Machine-learning estimates for possibly hypothetical materials:

compound & space group & theory & remark & estimated band gap [eV] \\
\hline
W$_3$PbRb$_2$O$_{12}$ & R$\bar{3}$m, #166 & ML-DFT-HSE06 & - & 3.42 \\
GdBSeS$_2$ & Pna2$_1$, #33 & ML-GW (G0W0 from HSE06) & - & 3.74 \\
BiLuTe$_3$ & R3m, #160 & ML-HSE06+D3 & - & 1.26 \\
ZnCe$_2$Se$_4$ & Pc, #7 & ML-DFT-HSE06 & - & 2.49 \\
TiCu$_2$SrO$_4$ & P2/c, #13 & ML-DD-RSH-CAM with spin-orbit coupling & - & 3.65 \\
niobium oxyphosphate & C2/c, #15 & ML-DFT-HSE06 & - & 4.11 \\
PbSn$_2$O$_{10}$P$_2$ & P2$_1$/c, #14 & ML-DFT-HSE06 & - & 4.85 \\
Ta$_2$CrNdO$_8$ & Imm2, #44 & ML-DFT-HSE06 & 4f levels left out & 3.86 \\
CuSbF5 & C2/c & ML-DFT-HSE06 & - & 4.27 \\
Bi$_2$AsO$_6$ & P321, #150 & ML-DFT-HSE06 & - & 0.00 \\
PbCs$_6$F$_8$ & R$\bar{3}$, #148 & ML-DFT-HSE06 & - & 6.14 \\
TcZr$_7$Fe$_7$SrO$_{24}$ & R3, #146 & ML-DFT-HSE06 & - & 2.50 \\
In$_3$CuP$_2$S$_2$ & P$\bar{4}$m2, #115 & ML-DFT-HSE06 & - & 1.01 \\
HfCa$_2$O$_4$ & Fmm2, #42 & ML-DFT-HSE06 & - & 5.43 \\
ordered In$_{0.875}$Ga$_{0.125}$P & F$\bar{4}$3m, #216 & ML-DFT-HSE06 & - & 1.46 \\
ZnB₂GeP₄ & I-4 & ML-DD-RSH-CAM with spin-orbit coupling & - & 1.36 \\